Machine-learning estimates, not calculations

Q: What does ML-r2SCAN+rVV10 give for Ti₅Si₃(101̄0)/Rb₂S₃(100) (remark: this method failed a lab check: work of separation)?
A: The work of interfacial separation is 2.17 J m-2.